Estimates, from a fitted model

ML-estimated characteristic Debye temperature [K]
ScPd<sub>2</sub>In = 269
NdNiCd = 220
Al1.01Co0.4752Pt0.0198Ni0.495 = 521
Mn2Se = 274
Co<sub>21</sub>Ga<sub>6</sub>P<sub>2</sub> = 360
As<sub>6</sub>Bi<sub>5</sub>Ca<sub>8</sub>Cu<sub>12</sub>In<sub>4</sub> = 237
La<sub>4</sub>Cr<sub>2</sub>CdS<sub>10</sub> = 285
BiGeTe<sub>3</sub> = 163
LaNiMn<sub>2</sub> = 221
BaBi = 140
ZnAsPt = 218
Sr<sub>2</sub>CuTe<sub>0.16</sub>W<sub>0.84</sub>O<sub>6</sub> = 366
La3Ni2B2N2.668O0.232 = 324
Mg0.8Pt0.2 = 294
Gd<sub>5</sub>Ho<sub>3</sub>S<sub>6</sub>O<sub>7</sub> = 324
YSnTe3 = 165
Pr<sub>6</sub>N<sub>3</sub>BrO<sub>4</sub> = 305
AgCeGa<sub>4</sub>Se<sub>8</sub> = 217
BeSnN<sub>2</sub> = 615
CCeGe<sub>2</sub>Mo<sub>2</sub> = 354
SrSi<sub>3</sub>Ir = 338
La<sub>3</sub>ZrP<sub>5</sub> = 319
LiFeSe2 = 218
LaCuP<sub>2</sub> = 338